SrLi₂Mg₅Ag₂ (Aem2) / ML-r²SCAN / CIELAB lightness: 91.2
Ta3Nb2FeNi (I4/mmm) / ML-r²SCAN / CIELAB lightness: 81.9
SrCaCuRu (Amm2) / ML-r²SCAN / CIELAB lightness: 75.8
TmIr₄Hg₂ (P4₂/mnm) / ML-r²SCAN / CIELAB lightness: 81.2
Ca₂AgMg₅ (Cmcm) / ML-r²SCAN / CIELAB lightness: 91.5
TiPdPt₄ (Cmmm) / ML-r²SCAN / CIELAB lightness: 84.8
Zr₂MgN (Cmcm) / ML-r²SCAN / CIELAB lightness: 77.8
Zr₄AuMg (P4/mmm) / ML-r²SCAN / CIELAB lightness: 80.9
W₃Ag₂In₄ (C2/m) / ML-r²SCAN / CIELAB lightness: 78.1
La₃Pd₇In₄ (C2/m) / ML-r²SCAN / CIELAB lightness: 77.1
SrCu₆Sb₂ (P4/mmm) / ML-r²SCAN / CIELAB lightness: 75.2
Zr₁₄In₉SnPd₂₆ (C2/m) / ML-r²SCAN / CIELAB lightness: 75.2
Lu₂InAlO (P4/mmm) / ML-r²SCAN / CIELAB lightness: 80.7
SrAgGa (Pnma) / ML-r²SCAN / CIELAB lightness: 82.0
Zr₁₂Ta₂In₃Sn₃C₄ (C2) / ML-r²SCAN / CIELAB lightness: 75.1
AuMg₅ (Cm) / ML-r²SCAN / CIELAB lightness: 93.4
HfPd₂Cd (Fm3̄m) / ML-r²SCAN / CIELAB lightness: 65.9
Y3Rh4Ge4 (Immm) / ML-r²SCAN / CIELAB lightness: 75.7
CaRhGa₆ (P4/mmm) / ML-r²SCAN / CIELAB lightness: 79.2
Mg₄RhPdGe₂ (Amm2) / ML-r²SCAN / CIELAB lightness: 79.1
V₅Ir₄Ga (P4/mmm) / ML-r²SCAN / CIELAB lightness: 81.5
Y₄IrPd₃ (P4/mmm) / ML-r²SCAN / CIELAB lightness: 74.8
MgTa₄Cu (P4/mmm) / ML-r²SCAN / CIELAB lightness: 79.8
AgGaSn (Cm) / ML-r²SCAN / CIELAB lightness: 91.1